Estimated by a model fitted to DFT

formula, functional, remark, result
PrB6(111) on top of Ni(111), surrogate r2SCAN+rVV10, -, ideal work of separation (W_sep) 3.05 J m⁻²
Zn(0001) on TiO2-ended cubic perovskite-type BaTiO3(001), surrogate r2SCAN+rVV10, this method failed a lab check: a work of adhesion's change between two substrates, separation work 0.81 J m⁻²
Pnma IrSi(010) on Immm Li2PdO2(001), surrogate r2SCAN+rVV10, this method failed a lab check: work of separation, ideal work of separation (W_sep) 0.97 J m⁻²
CoSn2(110) on top of CuInTe2(110), surrogate r2SCAN+rVV10, this method failed a lab check: work of separation, ideal work of separation (W_sep) 0.76 J m⁻²
Pm-3m YAg(110) on P4/mbm KAlF4(001), surrogate r2SCAN+rVV10, this method failed a lab check: work of separation, ideal work of separation (W_sep) 0.33 J m⁻²
ZnV2O6(001) on top of Na3Sb(10-10), surrogate r2SCAN+rVV10, -, ideal work of separation (W_sep) 0.88 J m⁻²
KMgF3(100) on top of As2S3(010), surrogate r2SCAN+rVV10, -, ideal work of separation (W_sep) 0.24 J m⁻²
Pd(110) on top of ZrSiS(001), surrogate r2SCAN+rVV10, -, ideal work of separation (W_sep) 1.94 J m⁻²
P42/n Zr3Si(100) on Pnma NaMgF3(010), surrogate r2SCAN+rVV10, this method failed a lab check: work of separation, ideal work of separation (W_sep) 1.2 J m⁻²
RhSi(110) on top of MnF2(100), surrogate r2SCAN+rVV10, this method failed a lab check: work of separation, ideal work of separation (W_sep) 0.78 J m⁻²
LaMg(100) on top of CuAl(10-1), surrogate r2SCAN+rVV10, -, ideal work of separation (W_sep) 2.72 J m⁻²
Ti6O(10-10) on top of Os(10-11), surrogate r2SCAN+rVV10, -, ideal work of separation (W_sep) 5.74 J m⁻²
BaSnO3(100) on top of K2MgH4(001), surrogate r2SCAN+rVV10, -, ideal work of separation (W_sep) 1.9 J m⁻²
LaBi(100) on top of CsCuO(010), surrogate r2SCAN+rVV10, this method failed a lab check: work of separation, ideal work of separation (W_sep) 0.54 J m⁻²
Ba(110) on rutile-type ZnF2(110), surrogate r2SCAN+rVV10, this method failed a lab check: a work of adhesion's change between two substrates, separation work 2.3 J m⁻²
Sr4As2O(001) on top of Ca2Si(001), surrogate r2SCAN+rVV10, -, ideal work of separation (W_sep) 0.86 J m⁻²
MgO(100) on top of Cu3TaTe4(100), surrogate r2SCAN+rVV10, -, ideal work of separation (W_sep) 0.61 J m⁻²
ZnCl2(010) on top of LiF(100), surrogate r2SCAN+rVV10, -, ideal work of separation (W_sep) 0.32 J m⁻²
cubic ZnS(100) on top of Ga2AsP(112) [zincblende (110)], surrogate r2SCAN+rVV10, -, ideal work of separation (W_sep) 1.02 J m⁻²
YAg(110) on top of P2O5(100), surrogate r2SCAN+rVV10, this method failed a lab check: work of separation, ideal work of separation (W_sep) 0.91 J m⁻²
Ta3S2(010) on top of MgF2(100), surrogate r2SCAN+rVV10, this method failed a lab check: work of separation, ideal work of separation (W_sep) 0.52 J m⁻²
YNi2(111) on top of Si(111), surrogate r2SCAN+rVV10, this method failed a lab check: work of separation, ideal work of separation (W_sep) 3.31 J m⁻²
P-3m1 SrMg2Bi2(0001) on P63/m Ca5P3O12F(0001), surrogate r2SCAN+rVV10, -, ideal work of separation (W_sep) 0.98 J m⁻²
Fm-3m ScS(100) on Pm-3m SrHg(100), surrogate r2SCAN+rVV10, -, ideal work of separation (W_sep) 0.91 J m⁻²
Pm-3m YbIn(110) on F-43m ScAuSn(110), surrogate r2SCAN+rVV10, this method failed a lab check: work of separation, ideal work of separation (W_sep) 2.29 J m⁻²
PdCu3(100) on top of Mo(110), surrogate r2SCAN+rVV10, -, ideal work of separation (W_sep) 4.15 J m⁻²
P4mm PbTiO3(210) on F-43m CuI(100), surrogate r2SCAN+rVV10, -, ideal work of separation (W_sep) 0.77 J m⁻²
monoclinic MoO2(100) on top of Ir(111), surrogate r2SCAN+rVV10, -, ideal work of separation (W_sep) 2.29 J m⁻²
TiSb2(101) on top of AgAlS2(110), surrogate r2SCAN+rVV10, this method failed a lab check: work of separation, ideal work of separation (W_sep) 0.89 J m⁻²
P213 CoSi(100) on P-62m TaN(10-10), surrogate r2SCAN+rVV10, -, ideal work of separation (W_sep) 3.47 J m⁻²
WB2(0001) on top of CaPtF6(11-20), surrogate r2SCAN+rVV10, this method failed a lab check: work of separation, ideal work of separation (W_sep) 4.22 J m⁻²
Mg(0001) on TiO2-ended SrTiO3(001) (cubic perovskite structure), surrogate r2SCAN+rVV10, this method failed a lab check: a work of adhesion's change between two substrates, separation work 1.3 J m⁻²